Within ML-PBEsol, HfAg (Pmma) is found to have a bulk resistivity at room temperature of 24 μΩ-cm.

InCoV2 (P4/mmm) was studied in ML-PBEsol, where its bulk resistivity at room temperature equals 55 μΩ-cm.

Y6GaFeS3 (C2/m) was studied in ML-PBEsol+SOC, where its bulk resistivity at room temperature equals 133 μΩ-cm.

Zr6MgNi2 (Immm) was studied in ML-r2SCAN, where its bulk resistivity at room temperature equals 220 μΩ-cm.

Within ML-PBEsol, LaLuSe2 (R-3m) is found to have a bulk resistivity at room temperature of 25 μΩ-cm.

Within ML-r2SCAN, ZrNi6Sn (Fm-3m) is found to have a bulk resistivity at room temperature of 26 μΩ-cm.

Zr4N5 (I4/m) was studied in ML-PBEsol, where its bulk resistivity at room temperature equals 52 μΩ-cm.

Within ML-PBEsol+SOC, MnGe2Bi6 (P-31m) is found to have a bulk resistivity at room temperature of 65 μΩ-cm.

Within ML-r2SCAN, ErPtGe (P-62m) is found to have a bulk resistivity at room temperature of 45 μΩ-cm.

Tm3NiAl3Si2 (P-62m) was studied in ML-r2SCAN, where its bulk resistivity at room temperature equals 34 μΩ-cm.

CaHfCuAg2Sn (P4mm) was studied in ML-r2SCAN, where its bulk resistivity at room temperature equals 30 μΩ-cm.

Within ML-r2SCAN, TbFe2In3 (P6/mmm) is found to have a bulk resistivity at room temperature of 65 μΩ-cm.